Machine-learning estimates, not calculations

Task: estimate the ML-estimated HSE result for Mg on Ge's site next to interstitial Ni in rutile GeO2 (P42/mnm).
Answer: binding energy (energy released on pairing) for (Mg(Ge)–Niᵢ)⁰ from Mg(Ge)²⁻ + Niᵢ²⁺ 2.47 eV

Task: estimate the ML-predicted HSE result for a F interstitial defect next to a substitutional Fe impurity at the Hf site in baddeleyite-type hafnia.
Answer: binding energy (energy released on pairing) for (Fe(Hf)–Fᵢ)⁺ from Fe(Hf)⁺ + Fᵢ⁰ 0.45 eV